Crystal; Space group; System; Method; Remark; Result
Cs4RbSr2Er2Cu3Te9; Cmcm, no. 63; -; ML-r²SCAN; -; Poisson's coefficient ν 0.25
AgNO3; R3c; Sr on Ag's site; ML-HSE; further charges may be stable; (+/0) charge transition level below the CBM 0.7 eV